Estimated by a model fitted to DFT

Calculations on the Li–Mn complex (Li_Hf–Mnᵢ) in monoclinic HfO₂ with ML-HSE06 (remark: shallow levels aren't counted) yield a (0/+1) CTL above the VBM of 1.92 eV.
With ML-estimated HSE06, we obtain for the F–N complex (F_O–N_O) in O1 Zn1 (remark: shallow levels aren't counted) a (+1/+4) CTL above the VBM of 0.04 eV.